{"formula": "a-La2O3–Ta2O5–TiO2 (28.7 mol% La2O3, 26.4 mol% Ta2O5, 45 mol% TiO2)", "xc": "ML-r²SCAN", "remark": "a learned potential made the glass", "static dielectric constant ε0": 22.8}